Sc3BO6 in Cmc21, No. 36 was studied in ML-DFT-r2SCAN, where its mean longitudinal polar phonon equals 83.4 meV.

CaLa4Mo8 in I4/mmm was studied in ML-DFT-r2SCAN, where its reflectance (550 nm) equals 57.9 %.

Within ML-DFT-r2SCAN, Ti4ZnCO2 in P63/mmc, No. 194 is found to have an elastic constant (C12) of 104 GPa.

PBBi2 in I-42d, No. 122 was studied in ML-r²SCAN+rVV10, where its reflectance (650 nm) equals 50.7 %.

TbLaAl2Si2 in P-3m1 was studied in ML-DFT-r2SCAN, where its interband ε2 (2 eV) equals 17.9.

Within ML-DFT-r2SCAN, HfZr2FeRh2Cr3 in Amm2, No. 38 is found to have a Poisson ratio of 0.310.

Within ML-DFT-r2SCAN, W2BeB in Amm2, No. 38 is found to have a daylight through a 10 nm film of 21.9 %.

Within ML-r²SCAN+rVV10 and r²SCAN, CaSnSe3 in Cc, No. 9 is found to have a largest longitudinal d of 19.6 pC/N.